Values estimated by a neural network

[ML-r2SCAN] Sn2Pb3Ba (Cmcm), neutral Ba-site vacancy (V_Ba), Ba-rich: ΔEf = 2.94 eV
[ML-r²SCAN+U] Ta2Mn5Te20Pt3O50 (P-1): electron effective mass = 4.8 mₑ
[ML-r2SCAN] crystalline Hf3AlN4 electrode on Al2O3 (remark: a learned potential made the glass; this method failed a lab check): effective gate work function φm,eff = 4.51 eV
[ML-r2SCAN] Ga2NbTi3 (P4/mmm): ΔHf = -0.37 eV atom⁻¹
[ML-r2SCAN] MnGe2 (C2/m): shear modulus G = 46.7 GPa
[ML-r²SCAN+rVV10 with HSE06 band edges] TbKS2 (R-3m), Tb-site vacancy (V_Tb), in the growth that favours it most (remark: further charges may be stable): midgap formation energy = 2.70 eV
[ML-r2SCAN] solid solution of zinc in aluminum at a temperature of 500 K: free energy of solute segregation to grain boundaries = -0.16 eV
[ML-r2SCAN] Au2IrNb4Ti15Ta2 (I4/mmm): ΔHf = -0.18 eV atom⁻¹
[ML-HSE06] RbSi3P2S2 (P-4m2), (102) surface, from the bulk band edges: IP = 5.16 eV
[ML-r2SCAN] SnNa2S3 (Cmce): high-frequency dielectric constant ε∞ (r2SCAN) = 4.25
[ML-r2SCAN] Ga2GePo (I-42d): bulk resistivity at room temperature = 39.7 μΩ-cm
[ML-r2SCAN] Ba3LaPd4 (P4/mmm): bulk modulus B = 42.4 GPa
[ML-r²SCAN+rVV10] a-Si0.42Al0.38Mg0.2O1.61 (remark: a learned potential made the glass): density (d) = 2.73 g/cm^3
[ML-r2SCAN] largely disordered ScRh electrode on Al2O3, with 7 interfacial O atoms per nm² (remark: a learned potential made the glass; this method failed a lab check): effective gate work function φm,eff = 3.97 eV
[ML-r²SCAN+rVV10] monolayer SnS on V(110): rigid work of separation = 4.72 J m-2
[ML-r²SCAN+rVV10 with HSE06 band edges] Ti (0001) on a X1 oxyorthosilicate-structured La2SiO5 (−101) substrate: ΦBn = 1.67 eV
[ML-r2SCAN] WSn2Nb6Ta10Hf6 (P-62m), (11-21) surface plane: E_surf = 2.22 J m-2
[ML-r2SCAN] AgZnAl2Na6As5 (Cm): predicted energy gap = 0.83 eV
[ML-r²SCAN+rVV10] hexagonal WB2 (0001)/tetragonal Ga2AsP (112) [zincblende (110)] stack (remark: this method failed a lab check): separation work = 3.18 J m-2
[ML-r2SCAN] IrMn5Te8 (F-43m): bulk modulus B = 54 GPa
[ML-r²SCAN+rVV10 with HSE06 band edges] antiperovskite Ti3InN (111) on rhombohedral Sb2Te3 (0001) (remark: this method failed a lab check): ΦBn = -0.22 eV
[ML-r²SCAN+rVV10] SnGa3Co4 (Im-3m): predicted energy gap = 0.00 eV
[ML-r2SCAN] Pd3Sr electrode on HfO2, with 2 interfacial O atoms per nm² (remark: a learned potential made the glass): unrelaxed work of adhesion = 2.66 J m-2
[ML-r²SCAN+rVV10] Bi3Hf11Cs (P-3m1): bulk modulus B = 46.1 GPa
[ML-HSE06] AgSmSe2 (P3m1) (remark: 4f levels left out): predicted energy gap = 2.36 eV
[ML-r²SCAN+rVV10] C10H9HgAs4S (P-1): effective mass (holes) = 2.95 mₑ
[ML-r²SCAN+rVV10] InGa2CrS6 (C2/c) (remark: without LO-TO splitting): ω_max(Γ) = 401 1/cm
[ML-r2SCAN] ZnAl2Th (Pmmn): predicted energy gap = 0.00 eV
[ML-r2SCAN] La2Rh4PtAl3 (P-4m2): predicted energy gap = 0.00 eV
[ML-r2SCAN] solid solution of chromium in tungsten at a temperature of 650 K: free energy of solute segregation to grain boundaries = -0.61 eV
[ML-HSE06+SOC] In0.9375Al0.0625As0.875Sb0.125/In0.8125Ga0.1875As on In0.625Al0.375As(001) (remark: this method failed a lab check): conduction band discontinuity ΔEc (positive if higher in In0.8125Ga0.1875As) = -0.06 eV
[ML-r2SCAN] Si2Ag8Sb3As (Cc), (110) surface plane: E_surf = 0.53 J m-2